compound	space group	theory	shear sound velocity [km s⁻¹]
Tm5Sb3	I4/mmm	ML-DFT (r2SCAN)	2.04
PbIn3AuK	Cmcm	ML-DFT (r2SCAN)	1.31
SnTiS4	P2/m	ML-r2SCAN+rVV10	2.38
Ni7InZn24Mn2Hf14	Pmm2	ML-DFT (r2SCAN)	2.43
Sc3Rh2Al	P4/mmm	ML-DFT (r2SCAN)	2.90
CaSnTe2	R-3m	ML-r2SCAN+rVV10	2.25
ScAuFe4	Pmm2	ML-DFT (r2SCAN)	2.59
N3ScPr4	P4/mmm	ML-DFT (r2SCAN)	2.88
Al16Ir7Zr6	Fm-3m	ML-DFT (r2SCAN)	3.28
Ti4Si	Pbcm	ML-DFT (r2SCAN)	3.73
RhFe5La6	Pbcn	ML-DFT (r2SCAN)	1.57
Cu5Fe2Li5S8	P21	ML-r2SCAN+rVV10	2.66
VGaO4	I-43d	ML-DFT (r2SCAN)	2.10
SnAlZn2Nb4	P4/mmm	ML-DFT (r2SCAN)	2.79
SnGa2Co	Cmcm	ML-DFT (r2SCAN)	2.35
NiFe3Nb3Hf9Ge8	C2/m	ML-DFT (r2SCAN)	2.88
RhGa3	P42/mnm	ML-DFT (r2SCAN)	2.47
MoKSbO5	P21/c	ML-DFT (r2SCAN)	1.98
GaScTe2Se	P63/mmc	ML-r2SCAN+rVV10	1.83
Ti2LiSe4	C2/m	ML-DFT (r2SCAN)	2.53
TiZnYO4	Imma	ML-DFT (r2SCAN)	3.34
Rh4Sr3Y	R-3m	ML-DFT (r2SCAN)	2.06
NbTi2Si4	Cmcm	ML-DFT (r2SCAN)	4.81
Ir21Ga14Mn8Ti2	R-3	ML-DFT (r2SCAN)	2.56